Within ML-r2SCAN meta-GGA, glassy Ga2O3-MgO-ZnO (molar ratio 60:24:16) (remark: a learned potential made the glass) is found to have a static dielectric constant of 11.1.